Surrogate-model predictions for real and hypothetical materials (not first-principles results)

| crystal | space group | functional | cohesive energy with spin-orbit coupling [eV/atom] |
|---|---|---|---|
| Au12Ag3Ni | P4/mmm | ML-r2SCAN | 3.53 |
| ClO2PF6 | P2/c | ML-r²SCAN+rVV10 | 3.47 |
| TcCl4 | P1 | ML-r²SCAN+rVV10 | 3.37 |
| W2RhCo7GaLa2 | C2/c | ML-r2SCAN | 4.95 |
| K6Ti3Sn2Se4S9 | Cmcm | ML-r²SCAN+rVV10 | 4.01 |
| AuRh2Ba6 | P-31m | ML-r2SCAN | 3.24 |
| Cu3Pt2Ga2 | C2/m | ML-r2SCAN | 4.22 |
| RhMo6As2 | P-62m | ML-r2SCAN | 4.98 |